Machine-learning estimates.

ML-HSE06 + spin-orbit coupling gives the ZnSe1−xTex (x = 0.5625)/GaSb interface, (110) orientation, at the in-plane lattice constant of Ge (remark: this method failed a lab check) a band offset CBM(GaSb) − CBM(ZnSe0.4375Te0.5625) of -0.31 eV. ML-HSE06 + spin-orbit coupling predicts that the GaP1−xSbx (x = 0.6875)/GaAs1−xSbx (x = 0.625) interface, (001) orientation, at the in-plane lattice constant of InP (remark: this method failed a lab check) has a band offset CBM(GaAs0.375Sb0.625) − CBM(GaP0.3125Sb0.6875) of -0.17 eV. ML-HSE06 + spin-orbit coupling gives In0.125Ga0.875As0.125Sb0.875/GaSb on GaSb(110) (remark: this method failed a lab check) a band offset CBM(GaSb) − CBM(In0.125Ga0.875As0.125Sb0.875) of 0.24 eV. ML-HSE06 + spin-orbit coupling gives the ZnS1−xTex (x = 0.375)/HgxMg1−xSe (x = 0.3125) interface, (001) orientation, at the in-plane lattice constant of Zn0.5625Cd0.4375Se (remark: this method failed a lab check) a band offset CBM(Hg0.3125Mg0.6875Se) − CBM(ZnS0.625Te0.375) of -0.67 eV. ML-HSE06 + spin-orbit coupling predicts that the CdS1−xTex (x = 0.0625)/In0.25Al0.75As0.625Sb0.375 interface, (001) orientation, at the in-plane lattice constant of GaP (remark: this method failed a lab check) has a band offset CBM(In0.25Al0.75As0.625Sb0.375) − CBM(CdS0.9375Te0.0625) of 0.49 eV. ML-HSE06 + spin-orbit coupling gives In0.5Ga0.5P/In0.4375Al0.5625As on In0.125Al0.875As(001) (remark: this method failed a lab check) a band offset CBM(In0.4375Al0.5625As) − CBM(In0.5Ga0.5P) of 0.07 eV. ML-HSE06 + spin-orbit coupling gives the GaAs1−xPx (x = 0.375)/Al0.25Ga0.75As0.25P0.75 interface, (001) orientation, at the in-plane lattice constant of Ge (remark: this method failed a lab check) a band offset CBM(Al0.25Ga0.75As0.25P0.75) − CBM(GaAs0.625P0.375) of -0.13 eV. ML-HSE06 + spin-orbit coupling gives In0.1875Al0.8125N/In0.0625Al0.6875Ga0.25N on GaN(0001) (remark: this method failed a lab check) a band offset CBM(In0.0625Al0.6875Ga0.25N) − CBM(In0.1875Al0.8125N) of 0.30 eV. ML-HSE06 + spin-orbit coupling gives the InAs1−xPx (x = 0.8125)/In0.125Al0.625Ga0.25As0.625Sb0.375 interface, (001) orientation, at the in-plane lattice constant of In0.375Ga0.625As (remark: this method failed a lab check) a band offset CBM(In0.125Al0.625Ga0.25As0.625Sb0.375) − CBM(InAs0.1875P0.8125) of 0.75 eV. ML-HSE06 + spin-orbit coupling gives GaAs/In0.5Al0.5As on In0.25Al0.75As(001) (remark: this method failed a lab check) a band offset CBM(In0.5Al0.5As) − CBM(GaAs) of 0.21 eV. ML-HSE06 + spin-orbit coupling predicts that the GaAs1−xPx (x = 0.75)/InxAl1−xAs (x = 0.125) interface, (001) orientation, at the in-plane lattice constant of In0.275Al0.725As (remark: this method failed a lab check) has a band offset CBM(In0.125Al0.875As) − CBM(GaAs0.25P0.75) of 0.22 eV. ML-HSE06 + spin-orbit coupling gives the InxGa1−xSb (x = 0.25)/AlAs1−xSbx (x = 0.625) interface, (001) orientation, at the in-plane lattice constant of In0.875Al0.125As (remark: this method failed a lab check) a band offset CBM(AlAs0.375Sb0.625) − CBM(In0.25Ga0.75Sb) of 0.24 eV. ML-HSE06 + spin-orbit coupling gives the AlAs1−xSbx (x = 0.3125)/AlP interface, (110) orientation, at the in-plane lattice constant of GaAs (remark: this method failed a lab check) a band offset CBM(AlP) − CBM(AlAs0.6875Sb0.3125) of -0.08 eV. ML-HSE06 + spin-orbit coupling predicts that the CdSe1−xTex (x = 0.6875)/InxGa1−xAs (x = 0.25) interface, (110) orientation, at the in-plane lattice constant of InP (remark: this method failed a lab check) has a band offset CBM(In0.25Ga0.75As) − CBM(CdSe0.3125Te0.6875) of -0.39 eV. ML-HSE06 + spin-orbit coupling gives the MgS1−xSex (x = 0.1875)/Si1−xGex (x = 0.625) interface, (001) orientation, at the in-plane lattice constant of InP (remark: this method failed a lab check) a band offset CBM(Si0.375Ge0.625) − CBM(MgS0.8125Se0.1875) of -0.77 eV. ML-HSE06 + spin-orbit coupling gives the GaAs1−xSbx (x = 0.25)/In0.125Ga0.875As0.5Sb0.5 interface, (001) orientation, at the in-plane lattice constant of InP (remark: this method failed a lab check) a band offset CBM(In0.125Ga0.875As0.5Sb0.5) − CBM(GaAs0.75Sb0.25) of 0.13 eV.